CsTeSe3 (space group P2_1/c), N_Se
functional: ML-HSE06 hybrid DFT
remark: further charges may be stable
(0/-) defect level above the top of the valence band: 0.24 eV